Estimates, from a fitted model

# ML-estimated band-gap energy [electron volts]; ML-estimated average atomic volume [Å³]; ML-estimated total thermal conductivity [W/mK]
Na2Pb2Si2O7, 4.19 14.6 1.66
Ga$_{0.01}$Fe$_{0.99}$F$_{2}$, 5.78 12.1 4.23
Al$_{0.25}$AsIn$_{0.75}$, 0.95 26 7.1
K$_{0.98}$Sm$_{0.02}$NbO$_{3}$ (R-3, no. 148), 3.79 15.0 2.70
Mn$_{0.06}$Zn$_{0.94}$SiN$_{2}$, 4.14 10.5 16.4
Mg3Co(SeO3)4, 3.92 13.0 2.21
Ag$_{1.9}$Na$_{1.1}$YBr$_{6}$, 3.30 29 0.365
Ho2 Rb1 Se4 Tl1, 1.94 29 1.06
Hg9 Li6 Se14 W1, 1.33 25 0.54
ZnCu$_{2}$Si$_{0.51}$Sn$_{0.49}$S$_{4}$, 2.03 19.0 2.03
Gd1 Se2 Tl1 (R-3m, no. 166), 1.63 29 1.02
Ta$_{2}$PdS$_{5.92}$Se$_{0.08}$, 0.81 19.3 12.7
DyCr$_{0.99}$B$_{0.01}$O$_{3}$, 3.25 10.9 4.26
Au1 S1 Si1, 1.41 20 2.45
Al0.37Ga0.63As, 1.92 23 12.9
Cs$_{1.6}$Na$_{0.4}$Se, 2.85 41 0.55
Ba$_{0.98}$Sr$_{0.02}$CdSnSe$_{4}$, 2.21 31 0.69
In1 O2 Rb1, 3.63 15.4 4.19
C2 K2 Te1, 2.97 27 2.43
Br6 Pt1 Rb2 (Fm-3m, no. 225), 1.81 32 0.65
Ga3 K3 S20 Sn7, 2.61 26 1.12
I2 Mn1 O11 Ti2, 2.19 13.1 1.59
Cr$_{0.3}$Mn$_{0.7}$S (Fm-3m, no. 225), 1.44 17.7 2.37
H1 Na1 O3 Te1, 4.12 13.6 1.26
Ge0.25Si0.75NF, 5.86 12.6 8.3
B66 Ca1, 1.34 7.7 51
CuSiH2S0.32O3.68, 3.41 10.5 1.75
Sr$_{2}$DyTa$_{0.9}$Nb$_{0.1}$O$_{6}$, 4.29 14.1 2.30
Be$_{0.65}$Zn$_{0.35}$Se (F-43m, no. 216), 3.86 18.8 12.4
P4 S16 Sr3 Y2, 3.22 24 1.05
Ag1 Al1 S4 Zn2, 3.25 20 1.75
LiNdF4, 10.17 12.5 4.09